Estimated by a model fitted to DFT

When Ni replacing a Hf atom paired with a Li interstitial in monoclinic HfO2 is calculated with surrogate HSE06, the binding energy associated with Ni_Hf(-1) + Li_i(+1) → Ni_Hf–Li_i(0) is 0.97 eV.
When vanadium migration by the interstitial mechanism in SiGe (F-43m) (ordered zinc-blende, charge +1) is calculated with surrogate hybrid DFT (HSE06), the migration barrier is 1.02 eV.
We ran ML-predicted HSE06 on Ca on In's site next to Li on In's site in bixbyite In2O3 (Ia-3) (remark: shallow levels aren't counted) and found that its ε(-2/-3) above the valence band maximum is 2.02 eV.
We ran ML-estimated HSE06 on a single Ga vacancy next to a single In vacancy in InGaZnO4 (P2/m) (an ordered alloy) and found that its fixed-charge binding energy (q = -2) is 0.83 eV.